| formula | functional | remark | formation energy per atom [eV atom⁻¹] |
|---|---|---|---|
| amorphous Sc75Y25 oxynitride with 11% N | ML-r2SCAN meta-GGA | a learned potential made the glass | -3.23 |
| glassy Y0.13Ga0.05Ge0.22Te0.6 | ML-r2SCAN+D3 | a learned potential made the glass | -0.24 |
| glassy Ta0.31Al0.3Si0.27Y0.12O1.945 | ML-r2SCAN meta-GGA | a learned potential made the glass | -3.09 |
| glassy Si0.58Ta0.42O2.21 | ML-r2SCAN meta-GGA | a learned potential made the glass | -2.92 |